# Approximate values from a learned model (not calculations)

[ML-r2SCAN] LiBe4P3 (Cmcm), (011) surface: surface energy γ = 0.53 J m⁻²
[an ML model of the study of adsorption in HSE06+D4 (starting from r²SCAN's structures)] Zr₂NbCo₂NiB₃(0001) (P31m): energy of adsorption of CO from the D4-corrected HSE06 hybrid functional = -2.81 eV
[ML-r²SCAN+rVV10] Ag₃TaTe₂S₂ (Cmm2), at a temperature of 300 K: monoisotopic lattice thermal conductivity = 1.82 W m⁻¹ K⁻¹
[ML-HSE06] C₂₂H₃₀O₄S₂Si₂ (P-1): predicted energy band gap = 3.64 eV